Rough figures, taken from calculations and perturbed at random.

In approximate r²SCAN+rVV10 with HSE06 band edges, the n-type barrier height associated with palladium(001) on an α-cristobalite-structured silica(101) substrate is 3.6 eV.
For the Se dopant occupying Si site 2 in the film of an a-Ti0.50(Si,Ge)0.50-on-Si0.5Ge0.5 contact (coordination 5 Ti + 2 Ge + 1 Si, sample 22), approximate r²SCAN (VASP, relaxed) gives the segregation energy with respect to a bulk site as -2.3 eV.
At the approximate DFT (r2SCAN) level, the segregation energy from bulk Si for an interfacial Bi_Ge or Bi_Si defect in the Ge/Si(110) heterostructure (0.8×10¹⁴ per cm²) is 0.0 eV.
Checked the approximate PBE0 (+1/0) defect level above the top of the valence band for interstitial F next to interstitial F in bixbyite In2O3 (Ia-3) (remark: F_i–F_i(+1) can rearrange into a lower defect; F_i–F_i(0) can rearrange into a lower defect; F_i–F_i can rearrange into a lower defect) and got about 0.70 eV.
The approximate r²SCAN+rVV10 with HSE06 band edges number for the conduction band discontinuity ΔEc (positive if higher in PbTi3O7) of PbTi3O7(001) (P21/m)/zinc selenide (111)A (F-43m) is about -0.8 eV.
